CoIn2Ga (P63/mmc) by ML-PBEsol => electron-phonon resistivity at 300 K 39 μΩ cm